Formula; Method; n-SBH [eV]
K(110) on BaO(110) (rock salt structure); ML-r²SCAN+rVV10 with HSE06 band edges; 0.15